Estimates from a network trained on simulations for materials that may not exist:

Within ML-r2SCAN, Sc10SiGeSe8 [I4/m, #87] (remark: without LO-TO splitting) is found to have a highest phonon wavenumber at q = 0 (without LO–TO splitting) of 330 cm-1. Th2AsON [P3m1, #156] was studied in ML-r2SCAN (remark: without LO-TO splitting), where its highest phonon wavenumber at q = 0 (without LO–TO splitting) equals 486 cm-1. Cu2CdGeSe3S [Cm, #8] was studied in ML-r2SCANh (remark: without LO-TO splitting), where its highest phonon wavenumber at q = 0 (without LO–TO splitting) equals 342 cm-1. Mg2Hg2TeS3 [C2] was studied in ML-HSEsol (remark: without LO-TO splitting), where its highest phonon wavenumber at q = 0 (without LO–TO splitting) equals 343 cm-1.